Estimated by a model fitted to DFT

Task: estimate the ML-estimated r²SCAN+rVV10 result for Fm-3m Ir2P(100) on Pbam Ru5Si3(010).
Answer: ideal work of separation 4.96 J/m²

Q: What does ML-estimated r²SCAN+rVV10 give for NbC(100) [Fm-3m] on K2HgO2(001) [I4/mmm] (remark: this method failed a lab check: work of separation)?
A: The ideal work of separation is 0.45 J/m².

Task: estimate the ML-estimated r²SCAN+rVV10 result for NiB(111) [Cmcm] on BaH2(100) [Pnma] (remark: this method failed a lab check: work of separation).
Answer: ideal work of separation 1.71 J/m²

Q: What does ML-estimated r²SCAN+rVV10 give for YPt3(100) [Pm-3m] on ZnIn2Se4(100) [I-4] (remark: this method failed a lab check: work of separation)?
A: The ideal work of separation is 2.04 J/m².

Q: What does ML-estimated r²SCAN+rVV10 give for Mo(100) [Im-3m] on YRh2(111) [Fd-3m]?
A: The ideal work of separation is 3.8 J/m².

Task: estimate the ML-estimated r²SCAN+rVV10 result for Hf2Si(101) [I4/mcm] on IrSi(010) [Pnma].
Answer: ideal work of separation 3.87 J/m²

Task: estimate the ML-estimated r²SCAN+rVV10 result for Al(100) [Fm-3m] on Ca3Ti2O7(100) [Cmc2_1] (remark: this method failed a lab check: work of separation).
Answer: ideal work of separation 1.42 J/m²

Q: What does ML-estimated r²SCAN+rVV10 give for a film of Zn(0001) on YSi(111) (CrB type) (remark: this method has passed no lab check, and failed one on pairs that react)?
A: The ideal work of separation is 1.59 J/m².